Estimated by a model fitted to DFT

ML-estimated HSE06 run on bulk 2H-MoS2, Ta_Mo-Zn_Mo pair finished: pair binding energy for a Fermi level at mid-gap = -0.4 eV
surrogate HSE06 run on β-Ga2O3, O on Ga's site next to S on O's site finished: charge-conserving binding energy for O_Ga(0) + S_O(0) → O_Ga–S_O(0) = 1.96 eV
surrogate HSE06 run on monoclinic ZrO2, complex of the F_i defect and the V_Zr defect at nearest-neighbour separation finished: binding energy (attraction positive) for v_Zr(-2) + F_i(-1) → v_Zr–F_i(-3) = 1.5 eV
surrogate HSE06 run on tetragonal SnO, extra, interstitial Sn atom beside B in place of one Sn atom finished: binding energy when E_F lies at the valence band's top = 1.22 eV
surrogate HSE06 run on low quartz (SiO2), complex of C substituting for O and a Cr atom at an interstitial site finished: binding energy (positive if they attract) (C_O(0) + Cr_i(+1) → C_O–Cr_i(+1)) = 2.77 eV
estimated HSE06 run on ZrSiO4 [I41/amd], Fe_Si-Li_i pair finished: fixed-charge binding energy for Fe_Si(-2) + Li_i(+1) → Fe_Si–Li_i(-1) = 1.41 eV
surrogate HSE06 run on zinc-blende ZnTe, one Ta atom in place of a host Zn atom with one Na atom in place of a host Zn atom as its nearest neighbour finished: fixed-charge binding energy for Na_Zn(-1) + Ta_Zn(+1) → Na_Zn–Ta_Zn(0) = 0.38 eV
estimated HSE06 run on zinc-blende SiGe [F-43m], complex of F on the Ge site and a H atom at an interstitial site, an ordered alloy finished: fixed-charge binding energy (q = -1) = 1.75 eV
estimated HSE06 run on anatase TiO2 [I41/amd], complex of Na substituting for Ti and one Fe atom in place of a host Ti atom at nearest-neighbour separation finished: binding energy (positive if they attract) (between neutral defects) = 0.54 eV
ML-estimated HSE06 run on ZB InP, O on P's site next to interstitial Cl finished: E_B (neutral) = 1.86 eV
ML-estimated HSE06 run on alpha-quartz GeO2 [P3121], Ca on Ge's site next to I on O's site finished: binding energy of the +1 complex = 2.92 eV
ML-HSE06 run on silicon, P on Si's site next to interstitial H finished: charge-conserving binding energy for P_Si(+1) + H_i(-1) → P_Si–H_i(0) = 0.95 eV
ML-HSE06 run on theta-Al2O3, nearest-neighbor pair of a Sn atom occupying an Al site and Cl substituting for O finished: binding energy of the +2 complex = -0.62 eV
surrogate HSE06 run on polar orthorhombic HfO2, W on Hf's site next to W on Hf's site finished: energy gain upon W_Hf(+1) + W_Hf(+1) → W_Hf–W_Hf(+2) = 0.26 eV
estimated HSE06 run on cuprite Cu2O, Cl-on-O substitution and the Co_i defect side by side finished: binding energy of the complex formed via Cl_O(-1) + Co_i(0) → Cl_O–Co_i(-1) = 0.24 eV
ML-estimated HSE06 run on wurtzite GaN [P63mc], interstitial chlorine beside a Ca_Ga substitution finished: binding energy evaluated at the conduction band's bottom = 0.24 eV